## Ba4Y2Zn3Si3PbO18 (C2/m)
ML-DFT (r2SCAN) results
energy of formation: -2.83 eV per atom

## BaLaAgSe3 (Cmcm)
ML-r2SCAN+rVV10 results
energy of formation: -1.86 eV per atom

## CoCu5La12Si3S28 (P1)
ML-rev-vdW-DF2 results
energy of formation: -1.66 eV per atom

## C10H16CaMnO10 (P-1)
ML-r2SCAN+rVV10 results
energy of formation: -0.85 eV per atom

## ZnTi4C2Sb (P-62m)
ML-DFT (r2SCAN) results
energy of formation: -0.68 eV per atom

## P17Se3 (Pmma)
ML-hybrid DFT (HSE06) results
energy of formation: -0.02 eV per atom

## Au2AgBa8C (Cmmm)
ML-DFT (r2SCAN) results
energy of formation: -0.25 eV per atom

## Pa3NiTe6 (P-31m)
ML-DFT (r2SCAN) results
energy of formation: -0.90 eV per atom